Estimated by a model fitted to DFT

At the surrogate r2SCAN+rVV10 level, the α-V₂C (010)/hexagonal Ta₅N₆ (0001) interface shows an ideal work of separation of 3.23 J/m2.
At the surrogate r2SCAN+rVV10 level, the cubic NiAl (110)/pyrite-type CuS₂ (100) interface shows an ideal work of separation of 1.32 J/m2.
At the surrogate r2SCAN+rVV10 level, P6/mmm HfB2(0001) on F-43m InP(111)A (remark: this method failed a lab check: work of separation) shows an ideal work of separation of 3.16 J/m2.
According to surrogate r2SCAN+rVV10, the cubic Sc₃InN (100)/aragonite-type NdBO₃ (101) interface (remark: this method failed a lab check: work of separation) has an ideal work of separation of 1.37 J/m2.
According to surrogate r2SCAN+rVV10, the fcc Pb (111)/monoclinic CoGe (001) interface has an ideal work of separation of 2.27 J/m2.
According to surrogate r2SCAN+rVV10, CuAu(101) on PbWO4(101) (scheelite structure) (remark: this method failed a lab check: a work of adhesion's change between two substrates) has an ideal work of separation of 0.55 J/m2.
At the surrogate r2SCAN+rVV10 level, I4/mmm Pa(101) on Pmmn Ag3Sn(021) shows an ideal work of separation of 2.72 J/m2.
According to surrogate r2SCAN+rVV10, the hexagonal Co (0001)/cubic SrMg (110) interface has an ideal work of separation of 2.34 J/m2.